Surrogate-model predictions

GaAs, nearest-neighbor Zn_Ga–Fe_Ga pair by estimated HSE06 -> binding energy (positive if they attract) (Fe_Ga(0) + Zn_Ga(-1) + h⁺ → Fe_Ga–Zn_Ga(0)) 0.17 eV
C (Fd3̄m, No. 227), nearest-neighbor I_C–As_C pair by estimated HSE06 -> binding energy (positive if they attract) (As_C(0) + I_C(-1) → As_C–I_C(-1)) 2.58 eV
θ-Al₂O₃, Al-vacancy-assisted migration of Al-site Sr, net charge -4 by ML-predicted HSE06 -> migration barrier 3.03 eV
β-Ga₂O₃, nearest-neighbor Lu_Ga–Ca_Ga pair by estimated HSE06 -> binding energy (positive if they attract) (Fermi level at mid-gap) 0.02 eV